Estimates for ideal, clean interfaces

HfW2 (110) [Fd-3m] deposited on ZrCoBi (110) [F-43m] by ML-r2SCAN+rVV10 (remark: this method failed a lab check: work of separation) => work of separation 3.75 J/m²
I41/a CaWO4(001) on R-3c Fe2O3(01-12) by ML-r2SCAN+rVV10 => work of separation 1.5 J/m²
P63/mmc NbSe2(0001) on Pm-3m Ni3Si(100) by ML-r2SCAN+rVV10 => work of separation 2.31 J/m²
Zr (0001) on Al2O3 (0001) (corundum structure) by ML-r2SCAN+rVV10 (remark: this method failed a lab check: a work of adhesion's change between two substrates) => work of separation 1.95 J/m²
Pd (100) [Fm-3m] deposited on Mo2B (001) [I4/mcm] by ML-r2SCAN+rVV10 => work of separation 5.43 J/m²
Ir3Si (110) [I4/mcm] deposited on Rb2S (110) [Fm-3m] by ML-r2SCAN+rVV10 (remark: this method failed a lab check: work of separation) => work of separation 1.64 J/m²
Pnma NiSi(011) on Fm-3m Pt(111) by ML-r2SCAN+rVV10 => work of separation 4.08 J/m²
Fm-3m Ca(111) on R-3m RbLaSe2(0001) by ML-r2SCAN+rVV10 (remark: this method failed a lab check: work of separation) => work of separation 0.14 J/m²
Ta (110) on Sn-terminated CaSnO3 (010) (orthorhombic perovskite structure) by ML-r2SCAN+rVV10 (remark: this method failed a lab check: a work of adhesion's change between two substrates) => work of separation 3.97 J/m²
TaP (101) [I4_1md] deposited on RbDyO2 (0001) [R-3m] by ML-r2SCAN+rVV10 (remark: this method failed a lab check: work of separation) => work of separation 0.59 J/m²
R-3m RbYS2(0001) on Fm-3m PbS(111) by ML-r2SCAN+rVV10 => work of separation 0.93 J/m²
Ni (001) on ZrO2-terminated BaZrO3 (001) (cubic perovskite structure) by ML-r2SCAN+rVV10 (remark: this method failed a lab check: a work of adhesion's change between two substrates) => work of separation 1.65 J/m²
RuAl(110) on YF3(010) (β-YF3 structure) by ML-r2SCAN+rVV10 (remark: this method failed a lab check: a work of adhesion's change between two substrates) => work of separation 0.42 J/m²
NbRh3 (110) [Pm-3m] deposited on MgPd (110) [Pm-3m] by ML-r2SCAN+rVV10 => work of separation 3.26 J/m²
HfC (100) [Fm-3m] deposited on HgIn (11-20) [R-3m] by ML-r2SCAN+rVV10 => work of separation 1.28 J/m²
V8N (110) [P4_2/mnm] deposited on NiMnSb (110) [F-43m] by ML-r2SCAN+rVV10 => work of separation 3.44 J/m²